Predictions of a model fitted to DFT for materials that may not exist (not simulated directly):

Crystal & Theory & Remark & Effective work function (EWF) [eV] \\
\hline
largely disordered LuIr/a-Al₂O₃ interface, with 4.5 O/nm² at the interface & ML-r²SCAN & a learned potential made the glass; this method failed a lab check & 3.74 \\
PtIr on amorphous SiO2 & ML-r²SCAN & a learned potential made the glass; this method failed a lab check & 5.06 \\
W3Sc on amorphous HfO2 & ML-r²SCAN & a learned potential made the glass; this method failed a lab check & 3.50 \\
Ag₃Sr/a-Al₂O₃ interface & ML-r²SCAN & a learned potential made the glass; this method failed a lab check & 3.36 \\